A fitted model's guesses (not simulated directly):

Calculations on amorphous Ga₆₄Ge₁₂Te₂₄ with ML-r2SCAN+rVV10 (remark: a learned potential made the glass) yield a modulus of elasticity of 60 GPa.

Calculations on CdBa₂Te₄ (Pc) with ML-r2SCAN+rVV10 yield a modulus of rigidity of 15.0 GPa.

Calculations on YLuO3/NaSbO3 on K0.5Na0.5NbO3(001) with an ML model of a dielectric-dependent hybrid with spin–orbit coupling (remark: this method failed a lab check) yield a valence-band edge of YLuO₃ above that of NaSbO₃ of 1.11 eV.

With ML-r2SCAN, we obtain for CuNaF₆ (P3̄1c) a formation energy per atom of -1.69 eV per atom.